| crystal | space group | system | theory | remark | E_form (EF at midgap) [eV] |
|---|---|---|---|---|---|
| CsBi2AgS4 | Cmc21, #36 | v_Cs center, in the growth that favours it most | ML-r²SCAN with HSE06 band edges | further charges may be stable | 0.5 |